Learned estimates of DFT results for possibly hypothetical materials (not simulated directly)

| Formula | Space group | Case | Method | Remark | Result |
|---|---|---|---|---|---|
| non-crystalline niobium aluminum lanthanum oxide (Nb0.42Al0.36La0.22O1.92) | - | - | ML-r2SCAN+rVV10 | a learned potential made the glass | tensile modulus 93 GPa |
| CaPd3Lu2Ta2O12 | #201 | neutral O vacancy (V_O), O-rich | ML-r2SCAN meta-GGA | - | formation enthalpy 3.49 eV |
| Ru(10-10)/single-layer GeSe contact | - | - | ML-r2SCAN+rVV10 with HSE06 band edges | this method failed a lab check | electron Schottky barrier 0.67 eV |
| SnGeTe2 | Pmn21 | - | ML-r2SCAN+rVV10 | without LO-TO splitting | highest Γ-point phonon frequency 165 cm-1 |